Task: estimate the ML-DD-RSH-CAM result for a Mn substitutional on H in C30H38S12 (#2) (remark: further charges may be stable).
Answer: (0/-) thermodynamic transition level above the valence band edge 2.75 eV

Q: What does ML-DFT-HSE06 give for a C substitutional on As in AsFSrZn (#129) (remark: further charges may be stable)?
A: The (0/-) thermodynamic transition level above the valence band edge is 0.39 eV.

Q: What does ML-DFT-HSE06 give for Ti on Al's site in InGaAlSb3 (Imm2) (remark: further charges may be stable)?
A: The (0/-) thermodynamic transition level above the valence band edge is 0.63 eV.

Task: estimate the ML-DFT-HSE06 result for a F substitutional on O in Sr4Hf3SnO12 (strontium hafnium tin oxide) (#2) (remark: further charges may be stable).
Answer: (0/-) thermodynamic transition level above the valence band edge 4.91 eV

Task: estimate the ML-DFT-HSE06 result for Sr on Hf's site in Hf3N4 (I-43d) (remark: further charges may be stable).
Answer: (0/-) thermodynamic transition level above the valence band edge 0.00 eV

Q: What does ML-DFT-HSE06 give for Be on Al's site in Ru3Al2Si3 (P-1) (remark: further charges may be stable)?
A: The (0/-) thermodynamic transition level above the valence band edge is 0.00 eV.

Q: What does ML-DFT-HSE06 give for a Mn substitutional on Al in CuAu-ordered copper aluminium disulphide (remark: further charges may be stable)?
A: The (0/-) thermodynamic transition level above the valence band edge is 0.51 eV.

Q: What does ML-r2SCAN with HSE06 band edges give for a Li substitutional on Cd in Suzuki phase CdCl8Na6 (remark: further charges may be stable)?
A: The (0/-) thermodynamic transition level above the valence band edge is 1.24 eV.

Task: estimate the ML-DFT-HSE06 result for a Ru substitutional on Nb in NbON (niobium(V) oxynitride) (#14) (remark: further charges may be stable).
Answer: (0/-) thermodynamic transition level above the valence band edge 1.35 eV

Q: What does ML-DFT-HSE06 give for N on S's site in AgZn2InS4 (I-42m) (remark: further charges may be stable)?
A: The (0/-) thermodynamic transition level above the valence band edge is 0.54 eV.

Q: What does ML-DFT-HSE06 give for a N substitutional on O in AuFO (#148) (remark: further charges may be stable)?
A: The (0/-) thermodynamic transition level above the valence band edge is 2.70 eV.

Task: estimate the ML-r2SCAN with HSE06 band edges result for Co on Si's site in SiC (P63mc) (remark: further charges may be stable).
Answer: (0/-) thermodynamic transition level above the valence band edge 1.69 eV

Task: estimate the ML-r2SCAN with HSE06 band edges result for Se on the Te site in Cd9Se2Te7 (#36) (remark: further charges may be stable).
Answer: (0/-) thermodynamic transition level above the valence band edge 1.81 eV

Task: estimate the ML-r2SCAN with HSE06 band edges result for an Al substitutional on Hf in HfO7Si2Sn (#5) (remark: further charges may be stable).
Answer: (0/-) thermodynamic transition level above the valence band edge 1.09 eV

Q: What does ML-r2SCAN+rVV10 with HSE06 band edges give for a missing S atom in C14H11NO4S (#2) (remark: further charges may be stable)?
A: The (0/-) thermodynamic transition level above the valence band edge is 2.63 eV.

Q: What does ML-DFT-HSE06 give for an Al substitutional on Se in B2BaSe6 (#64) (remark: further charges may be stable)?
A: The (0/-) thermodynamic transition level above the valence band edge is 1.55 eV.